Surrogate-model predictions

Im-3m Mo (100)/P-3m1 Ag2F (10-10) interface by ML-predicted r2SCAN+rVV10 → work of separation per unit area 3 J m⁻²
P42/mnm CoF2 (100)/I41/amd HfSiO4 (101) interface by ML-predicted r2SCAN+rVV10 → work of separation per unit area 1.6 J m⁻²
P-3m1 Zr5Te6(11-20) on Pnma Pt2Ge3(201) by ML-predicted r2SCAN+rVV10 → work of separation per unit area 1.9 J m⁻²
Fm-3m CoSi2(111) on P212121 BeO2H2(001) by ML-predicted r2SCAN+rVV10 (remark: this method failed a lab check: work of separation) → work of separation per unit area 0.5 J m⁻²
P6/mmm YSi2 (11-20)/Im-3m Cr (110) interface by ML-predicted r2SCAN+rVV10 → work of separation per unit area 2.9 J m⁻²
Fd-3m Ti2C (100)/Im-3m V (100) interface by ML-predicted r2SCAN+rVV10 → work of separation per unit area 4.9 J m⁻²
Fm-3m AcH2 (111)/P63/mmc Re (0001) interface by ML-predicted r2SCAN+rVV10 → work of separation per unit area 2.7 J m⁻²
Fm-3m Rb2Se (110)/P63/mmc YSF (10-10) interface by ML-predicted r2SCAN+rVV10 → work of separation per unit area 0.6 J m⁻²
P63/mmc Cr2AlC (0001)/Imm2 Cu2GeTe3 (101) interface by ML-predicted r2SCAN+rVV10 → work of separation per unit area 3.1 J m⁻²
C2/c LiTa3O8 (110)/I4/mmm Ba2ZrS4 (001) interface by ML-predicted r2SCAN+rVV10 → work of separation per unit area 0.5 J m⁻²
P6/mmm ThNi2 (10-11)/Im-3m V (110) interface by ML-predicted r2SCAN+rVV10 → work of separation per unit area 3.9 J m⁻²
Im-3m Nb (100)/Imm2 SrSi6N8 (100) interface by ML-predicted r2SCAN+rVV10 (remark: this method failed a lab check: work of separation) → work of separation per unit area 3 J m⁻²
Fm-3m TaC (100)/F-43m InP (110) interface by ML-predicted r2SCAN+rVV10 (remark: this method failed a lab check: work of separation) → work of separation per unit area 0.9 J m⁻²
Pm-3m PrCd (110)/Pm-3m YZn (100) interface by ML-predicted r2SCAN+rVV10 → work of separation per unit area 2.1 J m⁻²
P4/mmm NbIr(101) on Fm-3m YSe(100) by ML-predicted r2SCAN+rVV10 → work of separation per unit area 2 J m⁻²
Pm-3m TiTc (100)/Fm-3m Mg2Si (110) interface by ML-predicted r2SCAN+rVV10 (remark: this method failed a lab check: work of separation) → work of separation per unit area 3.4 J m⁻²
Pbca ZnSb (010)/P-1 In4Sn3O12 (001) interface by ML-predicted r2SCAN+rVV10 → work of separation per unit area 1 J m⁻²
P-1 HfZrO4 (101) [baddeleyite (-101)]/P-3m1 CaCd2P2 (10-11) interface by ML-predicted r2SCAN+rVV10 → work of separation per unit area 1 J m⁻²
C2/m CuAl (001)/F-43m ZnTe (100) interface by ML-predicted r2SCAN+rVV10 (remark: this method failed a lab check: work of separation) → work of separation per unit area 1.3 J m⁻²
Pt3Sn (111) deposited on AlF3 (11−20) by ML-predicted r2SCAN+rVV10 (remark: this method failed a lab check: a work of adhesion's change between two substrates) → interface separation energy 0.3 J m⁻²
Al (001) deposited on Hf-terminated SrHfO3 (101) by ML-predicted r2SCAN+rVV10 (remark: this method failed a lab check: a work of adhesion's change between two substrates) → interface separation energy 1.5 J m⁻²
Fm-3m PtIn2 (111)/F-43m GaSb (111)B interface by ML-predicted r2SCAN+rVV10 (remark: this method failed a lab check: work of separation) → work of separation per unit area 1.3 J m⁻²
Pmmn Ag3Sn (001)/P212121 BeO2H2 (001) interface by ML-predicted r2SCAN+rVV10 (remark: this method failed a lab check: work of separation) → work of separation per unit area 0.3 J m⁻²
P42/mnm CoGa3 (001)/Fm-3m NaBr (100) interface by ML-predicted r2SCAN+rVV10 (remark: this method failed a lab check: work of separation) → work of separation per unit area 0.4 J m⁻²